Surrogate-model predictions for known or invented materials (not first-principles results)

Ti4Zn3Cd3Si2As12 [I-42m, No. 121] by ML-GW (G0W0 from HSE06) => predicted direct band gap 1.1 eV
Ba7Ge(BO3)6 [R-3, No. 148] by ML-HSE06 => predicted direct band gap 5.8 eV
YInF6 [Fm-3m, No. 225] by ML-HSE06 => predicted direct band gap 8.3 eV
Rb2TiBr6 [Fm-3m, No. 225] by ML-HSE06 => predicted direct band gap 2.7 eV
CaMnSbOF6 [P-1, No. 2] by ML-r2SCAN+U+rVV10 => predicted direct band gap 2.8 eV
BaMnSe2 [Cmcm] by ML-HSE06 => predicted direct band gap 2.7 eV
CH7ClAsN2O6 [Pnma] by ML-HSE06 => predicted direct band gap 6.3 eV
C18H16Br2N4 [P21/c, No. 14] by ML-r2SCAN+rVV10 => predicted direct band gap 2.7 eV